film of Ta$_2$Ti$_2$S$_9$ on GaN by ML-r2SCAN with hybrid band edges (remark: a learned potential made the glass; this method failed a lab check) -> conduction-band edge of Ta$_2$Ti$_2$S$_9$ above that of GaN 0.72 eV
SrAgYTe$_3$ (P2$_1$/m), (011) surface, from the bulk band edges by ML-hybrid DFT (HSE06) -> VBM depth below vacuum 5.41 eV
Zn$_3$UO$_6$ (R$\bar{3}$), (01$\bar{1}$2) surface by ML-DFT (r2SCAN) -> VBM depth below vacuum 6.23 eV
Ac$_6$Hf$_2$CO$_{15}$ (Fmm2) by ML-DFT (r2SCAN) -> conduction-band effective mass 0.67 m_e